# Surrogate-model predictions (not simulated directly)

Calculations on Bi₂Mg₈O₁₁ (C2) with ML-r²SCAN+U yield an effective mass of electrons of 0.7 m₀.
With ML-r²SCAN, we obtain for SrMoN₃ (P1) an effective mass of electrons of 1.5 m₀.
Calculations on K3Ba3AlP4 (I-43d) with ML-r²SCAN+rVV10 yield an effective mass of electrons of 0.6 m₀.
Calculations on Rb₂AgNbS₄ (P1̄) with ML-r²SCAN+rVV10 yield an effective mass of electrons of 4 m₀.
Calculations on Ba₂Sc₂Ni₂Bi₂O₁₁ (Fdd2) with ML-r²SCAN+U yield an effective mass of electrons of 1.0 m₀.
With ML-r²SCAN+rVV10, we obtain for Li4BaBr6 (Cmcm) an effective mass of electrons of 1.0 m₀.
With ML-r²SCAN, we obtain for Sr₂TeH₈ (C2/m) an effective mass of electrons of 0.7 m₀.
With ML-r²SCAN+U, we obtain for SrV₂O₅ (Pmmn) an effective mass of electrons of 5 m₀.